Neural-network predictions for materials that may not exist (not simulated directly):

We ran ML-DFT-r2SCAN on the AuGa2/4H-SiC(000-1) contact and found that its energy per unit interface area is 1.55 J/m^2.
We ran ML-DFT-r2SCAN on the LaSi/InGaP2(001) contact and found that its energy per unit interface area is -0.88 J/m^2.
We ran ML-DFT-r2SCAN on the NiBi2/Ge(111) contact and found that its energy per unit interface area is 0.34 J/m^2.
We ran ML-DFT-r2SCAN on the Rh2Si/GaAs(100) contact and found that its energy per unit interface area is 1.07 J/m^2.
We ran ML-DFT-r2SCAN on the ZrB2/diamond(111) contact and found that its energy per unit interface area is 3.83 J/m^2.
We ran ML-DFT-r2SCAN on the CoSb/N-terminated diamond(110) contact and found that its energy per unit interface area is 5.07 J/m^2.
We ran ML-DFT-r2SCAN on the Ti2Pd3/AlN(0001) contact and found that its energy per unit interface area is 1.93 J/m^2.
We ran ML-DFT-r2SCAN on the Ho/InGaAs2(001) contact and found that its energy per unit interface area is -3.59 J/m^2.
When BaSi on ZnS(001) is calculated with ML-DFT-r2SCAN, the energy per unit interface area is -1.54 J/m^2.
We ran ML-DFT-r2SCAN on the Rh2Sn/AlN(0001) contact and found that its energy per unit interface area is 2.19 J/m^2.
When the HfMo2/BP(001) contact is calculated with ML-DFT-r2SCAN, the energy per unit interface area is 0.97 J/m^2.
We ran ML-DFT-r2SCAN on the Sc5Si3/BAs(001) contact and found that its energy per unit interface area is 0.12 J/m^2.